Neural-network predictions (not first-principles results)

monoclinic Y₂Te₃ [#12] | ML-r2SCAN+rVV10 (remark: without LO-TO splitting) | highest zone-center phonon: 188 cm⁻¹
rhombohedral Ba₄BeCdTe₂O₁₂ [#146] | ML-r2SCANh (remark: without LO-TO splitting) | highest zone-center phonon: 809 cm⁻¹
triclinic Ge₂N [#1] | ML-r²SCAN (remark: without LO-TO splitting) | highest zone-center phonon: 866 cm⁻¹
hexagonal NiSe [#194] | ML-r²SCAN (remark: without LO-TO splitting) | highest zone-center phonon: 224 cm⁻¹
orthorhombic Cs₂CaSe₂ [#72] | ML-r2SCAN+rVV10 (remark: without LO-TO splitting) | highest zone-center phonon: 250 cm⁻¹
tetragonal Co₈Mn₇CrS₁₆ [#81] | ML-r2SCAN+rVV10 (remark: without LO-TO splitting) | highest zone-center phonon: 361 cm⁻¹
monoclinic Zn₂SiS₄ [#5] | ML-r²SCAN (remark: without LO-TO splitting) | highest zone-center phonon: 537 cm⁻¹
orthorhombic Lu₂Zn₂O₅ [#33] | ML-r²SCAN (remark: without LO-TO splitting) | highest zone-center phonon: 642 cm⁻¹
Sr8P5Cl [I-4] | ML-r²SCAN (remark: without LO-TO splitting) | highest zone-center phonon: 251 cm⁻¹
SrFe(TeO3)2 [C2/c] | ML-r2SCAN+U (remark: without LO-TO splitting) | highest zone-center phonon: 773 cm⁻¹
YTaF5 [C2/c] | ML-r2SCAN+U (remark: without LO-TO splitting) | highest zone-center phonon: 577 cm⁻¹
Na4Cu2Te2S [Cmcm] | ML-r²SCAN (remark: without LO-TO splitting) | highest zone-center phonon: 333 cm⁻¹
triclinic C₁₄H₁₁ClN₄O₂S [#2] | ML-HSE06 (remark: without LO-TO splitting) | highest zone-center phonon: 3190 cm⁻¹
orthorhombic Fe₂TiO₅ [#63] | ML-r²SCAN (remark: without LO-TO splitting) | highest zone-center phonon: 771 cm⁻¹
Ta2GeO6 [P42/mnm] | ML-r2SCAN+rVV10 (remark: without LO-TO splitting) | highest zone-center phonon: 874 cm⁻¹
BaSrMo4O8 [Fd-3m] | ML-PBEsol+U (remark: without LO-TO splitting) | highest zone-center phonon: 670 cm⁻¹
monoclinic SmAcBe₂O₅ [#14] | ML-r²SCAN (remark: without LO-TO splitting) | highest zone-center phonon: 880 cm⁻¹
rhombohedral Cr₂O₃ [#167] | ML-r2SCAN+U (remark: without LO-TO splitting) | highest zone-center phonon: 682 cm⁻¹
Ca2Mo3O8 [P63mc] | ML-HSE06 (remark: without LO-TO splitting) | highest zone-center phonon: 772 cm⁻¹
tetragonal Ca₂AlTaO₆ [#87] | ML-r²SCAN (remark: without LO-TO splitting) | highest zone-center phonon: 865 cm⁻¹
orthorhombic ZrSnGe₂WO₉ [#28] | ML-r²SCAN (remark: without LO-TO splitting) | highest zone-center phonon: 900 cm⁻¹
triclinic CdGeO₂ [#1] | ML-r2SCAN+U (remark: without LO-TO splitting) | highest zone-center phonon: 726 cm⁻¹
orthorhombic CdBeSe₂ [#33] | ML-r²SCAN (remark: without LO-TO splitting) | highest zone-center phonon: 503 cm⁻¹
KY(SeO4)2 [Pm] | ML-r²SCAN (remark: without LO-TO splitting) | highest zone-center phonon: 956 cm⁻¹